Zr2Co12As7 (P-6), (0001) surface / ML-r2SCAN meta-GGA / WF 4.39 eV
Ta₈Co₂₄W (C2), (221̄)-oriented surface / ML-r2SCAN meta-GGA / WF 4.69 eV
SrPdGe (P2₁3), (210)-oriented surface / ML-r2SCAN meta-GGA / WF 3.46 eV
Sr₂Au₃In₅ (Cmc2₁), (201)-oriented surface / ML-r2SCAN meta-GGA / WF 3.63 eV
Y₃CuNi₃Sn₃Ge₂ (P4̄2m), (112)-oriented surface / ML-r2SCAN meta-GGA / WF 4.04 eV
AuNb₄Te₈ (R3̄m), (101̄1)-oriented surface / ML-r²SCAN+rVV10 / WF 4.81 eV
Mg₅PdAl (P4/mmm), (114)-oriented surface / ML-r2SCAN meta-GGA / WF 3.81 eV
Sc3HfC2 (P3m1), (11-20) surface / ML-r2SCAN meta-GGA / WF 3.08 eV
ZrAlSi (Cmcm), (131) surface / ML-DFT (PBEsol) / WF 4.04 eV
SrPdSe₂ (Immm), (011)-oriented surface / ML-r²SCAN+rVV10 / WF 4.55 eV
Ti₂CrZn₃ (R3̄m), (101̄7)-oriented surface / ML-r2SCAN meta-GGA / WF 4.01 eV
TaAu (Pm3̄m), (100)-oriented surface / ML-r2SCAN meta-GGA / WF 4.63 eV
Sr2Au2Al3 (C2/m), (010) surface / ML-r2SCAN meta-GGA / WF 3.37 eV
Al₄N₃ (P4₁22), (110)-oriented surface / ML-r2SCAN meta-GGA / WF 3.27 eV
Sr₄C₅ (Pbam), (201)-oriented surface / ML-r²SCAN+rVV10 / WF 2.48 eV
Sc₂InP (R3̄m), (011̄2)-oriented surface / ML-r2SCAN meta-GGA / WF 3.72 eV